Surrogate-model predictions

[ML-predicted HSE06] diamond cubic Si, 1NN complex of S on the Si sublattice with Ag on the Si sublattice: binding energy (attraction positive) for Ag_Si(0) + S_Si(+1) → Ag_Si–S_Si(+1) = 1.94 eV